Output of a DFT surrogate for materials that may not exist (not calculations):

ML-DFT (r2SCAN) run on Rh in Cu at 800 K finished: free energy of segregation to grain boundaries = -0.13 eV
ML-hybrid DFT (HSE06) run on (110)-oriented Na3NbO4 surface (Cmcm, #63), from the bulk band edges finished: ionization potential = 6.01 eV
ML-r2SCAN+rVV10 run on amorphous Si0.32La0.26Nb0.22Bi0.2O1.88 (remark: a learned potential made the glass) finished: Young's modulus = 66 GPa
ML-DFT (r2SCAN) run on C8H4Br3N (P2_1/c, #14) finished: electronic permittivity by r2SCAN = 3.21